Machine-learning estimates, not calculations

| Formula | Theory | Work of separation W_sep [J/m²] |
|---|---|---|
| MoSi2-type OsAl2(110)/orthorhombic AlInN2(100) [wurtzite (11-20)] junction | ML-estimated r2SCAN+rVV10 | 2.3 |
| tetragonal PdS(110)/cubic GaN(110) junction | ML-estimated r2SCAN+rVV10 | 1 |
| B2 NdHg(100)/hexagonal Co(0001) junction | ML-estimated r2SCAN+rVV10 | 3.3 |
| hexagonal MoP(10-10)/D03 Fe3Si(100) junction | ML-estimated r2SCAN+rVV10 | 4.2 |
| tetragonal Nb4N5(001)/tetragonal Mo3B2(100) junction | ML-estimated r2SCAN+rVV10 | 3.1 |
| P21/m TiS3(001) on F-43m GaAs(110) | ML-estimated r2SCAN+rVV10 | 0.2 |
| Fm-3m Rb2Se(110) on P63/m Si3N4(10-10) | ML-estimated r2SCAN+rVV10 | 1.6 |
| trigonal Sc2C(01-11)/hexagonal Tb(0001) junction | ML-estimated r2SCAN+rVV10 | 2.2 |